1. single-layer Bi2Se3 supported on Zn(10-10): ML-r2SCAN+rVV10 unrelaxed work of separation W_sep 0.42 J/m2
2. Al(111)/SrO(001): ML-r2SCAN+rVV10 with HSE06 band edges n-type SBH 1.20 eV
3. iridium [P63/mmc, No. 194], dilute Ti impurity: ML-r²SCAN heat of solution ΔH_sol from the pure element -2.88 eV
4. Rb2SrNp2O7 [I4/mmm, No. 139], (101) surface plane, from the bulk band edges: ML-HSE06 ionization potential 4.11 eV
5. ZrNb2Rh2Se9S5 [P-4, No. 81]: ML-r2SCAN+rVV10 estimated bandgap 0.67 eV
6. amorphous Hf0.82Al0.18O1.91: ML-r2SCAN+rVV10 (remark: a learned potential made the glass) formation energy E_f -3.65 eV/atom
7. Bi2OTe2 [P4/nmm]: ML-r²SCAN shear modulus 18.8 GPa
8. NiFeGa2 [I4/mmm, No. 139], (112) surface plane: ML-r²SCAN E_surf 1.26 J/m2